Machine-learning estimates, not calculations

[ML-estimated r2SCAN+rVV10] TaN (101̄0) [P6̄m2] grown on tetragonal BaTe₃ (001) (remark: this method failed a lab check: work of separation): interface separation energy = 0.3 J/m2
[ML-estimated r2SCAN+rVV10] P42/mnm ZnSb2O6(100) on R-3m Ba2PCl(10-14): interface separation energy = 1.6 J/m2
[ML-estimated r2SCAN+rVV10] γ′-Cu₃Al (021) grown on cubic C (111) (remark: this method failed a lab check: work of separation): interface separation energy = 4.2 J/m2
[ML-estimated r2SCAN+rVV10] cubic CdSe (110) grown on orthorhombic Y₃TaO₇ (100): interface separation energy = 0.8 J/m2